Estimates, from a fitted model

For each compound: ML-estimated fundamental band gap [electron volts]; ML-estimated melting point [K]; ML-estimated volume per atom [Å³]
SnAu₂O₃F₂ is 1.8 978 14.04
Ag₂PdS₂ (Immm) is 0.60 1034 18.28
Zn(BrO₃)₂ is 4.9 538 14.84
Ag₀.₉Na₀.₁NO₃ is 3.5 465 13.02
RbDyGeS₄ is 3.1 1302 26.1
P7Zn4 is 2.0 1242 19.67
TaTe₆IF₆ is 1.3 749 25.4
Si₀.₈Ge₀.₂C (F-43m) is 2.6 2639 10.61
HfS₁.₈₅Te₀.₁₅ is 1.2 1731 23.4
Ce4Se3S4 is 1.3 1844 24.5
AgAl0.96Ga0.04Te2 is 2.2 1102 29.5
Zr₇CBr₁₄Cl₂ is 1.1 957 27.0
PbTe₀.₅Se₀.₃₅Sc₀.₀₉Cr₀.₀₆ is 0.34 1021 29.9
As₂Ce₀.₄Cl₃La₄.₆S₉ is 2.7 1355 24.7
ZnMo₅Se₈ is 0.60 1550 20.4
KH₂(ClO₃)₃ (P1) is 7.8 376 14.19
Cs3Ga3P7Se20 is 2.4 900 28.9
Ba₁.₅Sr₀.₅LaSbO₆ is 4.2 2171 15.77
Ba₀.₀₂Sr₀.₃Ca₀.₃MoPb₀.₃₈O₄ is 3.5 1457 14.27
Cd0.22Ca0.78O is 4.4 2408 13.61
YCuB5O10 is 3.6 1478 9.12
As0.95LiMgP0.05 is 1.5 1540 19.80
Ba₃Cu₂O₅S₂Sc₂ is 3.0 1776 16.75
S(TeO₃)₂ is 3.7 809 14.55
Ag₂Sn(AsSe₃)₂ (P-3) is 1.2 737 24.6
K₂NbCu₀.₈Na₀.₂S₄ is 2.6 1059 26.4
Na₃WClS₄ is 3.1 893 24.6
Zn₂.₈₂Cd₀.₁₈Er₂P₄S₁₆ is 2.9 1121 22.5
EuGa₂Se₀.₈Te₃.₂ (Imma) is 1.3 1131 30.6
In₂₁Cu₄Se₂₄ is 1.0 1051 26.4
Sc₀.₅₇Al₀.₄₃N is 2.8 2383 10.37
CsCd₂Br₃ is 3.2 694 34.9